A fitted model's guesses.

W3Ga on amorphous ZrO2
functional: ML-r2SCAN meta-GGA
remark: a learned potential made the glass
work of separation with slabs frozen at the interface geometry: 1.6 J m⁻²

ZrO2 covered by Ag3Ir
functional: ML-r2SCAN meta-GGA
remark: a learned potential made the glass
work of separation with slabs frozen at the interface geometry: 0.6 J m⁻²

ZrO2 covered by crystalline CuTc
functional: ML-r2SCAN meta-GGA
remark: a learned potential made the glass
work of separation with slabs frozen at the interface geometry: 1.8 J m⁻²

Al2O3 covered by largely disordered AuTl
functional: ML-r2SCAN meta-GGA
remark: a learned potential made the glass
work of separation with slabs frozen at the interface geometry: 0.4 J m⁻²

ZrO2 covered by Zr3Pt
functional: ML-r2SCAN meta-GGA
remark: a learned potential made the glass
work of separation with slabs frozen at the interface geometry: 4.0 J m⁻²

Al2O3 covered by MnTi, with 4.5 interfacial O atoms per nm²
functional: ML-r2SCAN meta-GGA
remark: a learned potential made the glass
work of separation with slabs frozen at the interface geometry: 2.9 J m⁻²

Al2O3 covered by TiZn
functional: ML-r2SCAN meta-GGA
remark: a learned potential made the glass
work of separation with slabs frozen at the interface geometry: 1.8 J m⁻²

crystalline Ti3AlN4 on amorphous SiO2
functional: ML-r2SCAN meta-GGA
remark: a learned potential made the glass
work of separation with slabs frozen at the interface geometry: 1.0 J m⁻²

ZrO2 covered by TaCr
functional: ML-r2SCAN meta-GGA
remark: a learned potential made the glass
work of separation with slabs frozen at the interface geometry: 3.5 J m⁻²

ZrO2 covered by FeZr
functional: ML-r2SCAN meta-GGA
remark: a learned potential made the glass
work of separation with slabs frozen at the interface geometry: 3.7 J m⁻²

SiO2 covered by crystalline Ti3TaC4
functional: ML-r2SCAN meta-GGA
remark: a learned potential made the glass
work of separation with slabs frozen at the interface geometry: 0.7 J m⁻²

Ba3Zr on amorphous HfO2
functional: ML-r2SCAN meta-GGA
remark: a learned potential made the glass
work of separation with slabs frozen at the interface geometry: 2.6 J m⁻²